Machine-learning estimates, not calculations

Be(0001)–ZrO2-terminated BaZrO3(001) (cubic perovskite structure) interface by ML-r²SCAN+rVV10 (remark: this method failed a lab check: a work of adhesion's change between two substrates) => reversible work per unit area to separate the interface into two free surfaces 0.94 J/m^2
Ta2B(001) [I4/mcm] on SrMg2Sb2(0001) [P-3m1] by ML-r²SCAN+rVV10 (remark: this method failed a lab check: work of separation) => work per unit area to separate the interface into two free surfaces 1.63 J/m^2